Note: every value here is a machine-learned estimate of the named method's result; none was calculated or measured. Some random noise has been added.

Based on surrogate r2SCAN, the film-substrate work of separation (including relaxation, with the impurity remaining on the surface where it is more stable) for W(110) on B-ended aluminium diboride-type HfB2(0001) with N impurities at 3.5e14 cm⁻² trapped beneath the film (remark: not checked against measurements) is estimated at about 3.49 J/m2.
Surrogate r2SCAN+rVV10 puts the relaxed separation energy per unit area for Cu(111) on Y2O3(110) (bixbyite structure) with 1.1e15 atoms/cm² of Mg trapped beneath the film (remark: this method failed a lab check: a work of adhesion's change between two substrates) at 1.1 J/m2.
Q: What is the surrogate r2SCAN bulk-to-interface transfer energy (dopant energy at the best interface site minus that in the semiconductor) for an extra Mn atom between lattice sites at the interface of Si(110) with an overlayer of ScCo (relaxed from COD 1523971) (remark: an idealized interface)? A: about -1.6 eV.
[surrogate r2SCAN+rVV10] The interfacial work of separation for Ni(001) on β-YF3-type YF3(111) with O at 0.11 monolayer coverage trapped beneath the film (remark: this method failed a lab check: a work of adhesion's change between two substrates) is about 0.72 J/m².
Surrogate r2SCAN puts the segregation energy (minimum dopant energy over interface sites minus its energy within the semiconductor) for a single S interstitial at the Si(111) face beneath a layer of Mg2La (remark: an idealized interface) at -2.99 eV.
Surrogate r2SCAN | the Ir(001)/rhenium trioxide-type ReO3(110) interface with 0.38 ML of O (remark: not checked against measurements) | separation energy per unit area (after relaxation, impurity kept on the side that minimizes the energy) | about 1.3 J/m²
With exchange and correlation described by surrogate r2SCAN, the segregation energy per atom (most stable interface position minus a position inside the semiconductor) for a single Co interstitial at an interface site in the Pt2Ge/Ge(001) stack (remark: an idealized interface) is about -2.0 eV.
We report the surrogate HSE06 complex binding energy (sum of the two neutral formation energies minus that of the neutral pair) for the nearest-neighbour configuration of an extra Mo atom between lattice sites and H occupying one O site in LaAlO3 (R-3c) as about 3.91 eV.
In the case of one N atom in an interstitial position at the interface between Nb3Au2 and Ge(111) (remark: an idealized interface), the interfacial segregation energy from surrogate r2SCAN is -4.63 eV.
For reference, the surrogate HSE06 defect-pair binding energy (all species neutral, positive for attraction) for an interstitial Cu atom immediately neighbouring C at an interstitial site in rhombohedral LaAlO3 is about 3.4 eV.
The surrogate r2SCAN+rVV10 number for the relaxed film-substrate work of separation of the W(110)/WSi2(101) (molybdenum disilicide structure) junction incorporating an amount of Cl equivalent to 1/3 ML (remark: this method has passed no lab check, and failed one on pairs that react) is about 1.21 J/m².
For the pairing energy (isolated neutral defects minus neutral pair, positive if bound) of C on the O sublattice paired with an interstitial Sc atom at nearest-neighbour distance in Y2O3, surrogate HSE06 yields about 5.65 eV.
Q: What is the surrogate r2SCAN segregation energy for one Pd atom in an interstitial position sitting between the amorphous Al0.6Nd0.4O1.5 film and the Si(001) surface (remark: an idealized interface; a learned potential made the glass)? A: -0.2 eV.
In this work, the neutral-state binding energy for substitutional S on the Si site as a nearest neighbour of In on a host lattice site in Si at the surrogate HSE06 level is 2.4 eV.
Estimated binding energy for Pd at an interstitial site immediately neighbouring W at an interstitial site in GaAs (remark: all defects neutral) (surrogate HSE06): about 0.6 eV.
Surrogate r2SCAN dopant segregation energy for a single Ta interstitial at the plane of contact between Ni3Si and Ge(001) (remark: an idealized interface): -3.5 eV.
The predicted segregation energy (dopant energy at the best interface site minus that inside the semiconductor) for an interstitial C atom at the interface that Si(110) forms with Au2Ga (remark: an idealized interface), using surrogate r2SCAN, is -1.1 eV.
What does surrogate r2SCAN give for the dopant segregation energy of an interface between Tl and Ge(110) containing one Zr atom in an interstitial position (remark: an idealized interface)? -2.0 eV.
